orthorhombic Al2Cu2Sn3 (Pnc2); ML-DFT-r2SCAN; DOS at EF: 0.310 per eV per atom